Machine-learning estimates, not calculations

alpha-quartz GeO2 (P3121), Br on O's site next to interstitial Fe
functional: ML-HSE06
remark: shallow levels aren't counted
transition level above valence band (+1/0): 5 eV